Surrogate-model predictions for known or invented materials:

Cu4La4Pt3SbY4 in R-3m | ML-r2SCAN meta-GGA | solar absorptance of an opaque sample 44.2 %
Hf2Ir5Te3 in Ibam | ML-r2SCAN meta-GGA | ε2^inter(1.25 eV) 20.0
CeCu2O2S2Y in P4mm | ML-r²SCAN shifted to the HSE06 gap | zero-frequency electronic refractive index 2.36
Al2GePt6 in Pmc21 | ML-r2SCAN meta-GGA | ε2^inter(0.75 eV) 46.9
AgGa4P7 in Pmn21 | ML-r²SCAN+rVV10 | estimated direct band gap 1.37 eV
NaGe2O2N5 in P-1 | ML-r²SCAN shifted to the HSE06 gap | refractive index at a wavelength of 589 nm 1.93
Na2TlGaO4 in P1 | ML-r2SCAN meta-GGA | estimated minimum direct band gap with spin-orbit coupling 1.72 eV
Cs2Sn2O3 in R-3m | ML-r²SCAN + spin-orbit coupling | r2SCAN band gap with spin-orbit coupling 1.34 eV
GaTiZr in P4/nmm | ML-r2SCAN meta-GGA | lowest free-carrier plasma energy 2.22 eV
LaY6Zn2In4Pd2 in I4mm | ML-r2SCAN meta-GGA | speed of longitudinal sound waves 4.06 km/s
Al3Pt2Y in C2/m | ML-r2SCAN meta-GGA | D_calc 8.70 g cm⁻³
Er2NiSn6 in Cmmm | ML-r2SCAN meta-GGA | single-crystal elastic constant C33 122 GPa
Sc2Si in I4/mmm | ML-r2SCAN meta-GGA | magnetic moment per atom 0.167 μB/atom
Cl6NbRb in C2/c | ML-r²SCAN + spin-orbit coupling | k-linear spin-splitting coefficient of the valence band 0.0000 eV Å
Cl2F12Sr7 in P-6 | ML-r2SCAN meta-GGA | longitudinal e_max 0.23 C/m²
KPaAsN in R3m | ML-r²SCAN + spin-orbit coupling | magnitude of the valence-band spin splitting 32.10 meV